Surrogate-model predictions

Q: What does ML-HSE06 give for Sb occupying one Zr site directly beside substitutional Sc on the Zr site in monoclinic ZrO2?
A: The neutral binding energy is 3.55 eV.

Q: What does ML-estimated HSE06 give for a complex of manganese substituting for aluminum and an oxygen atom occupying a nitrogen site in 2H-AlN (remark: shallow levels aren't counted)?
A: The position of the 0/-1 level above the VBM is 5.43 eV.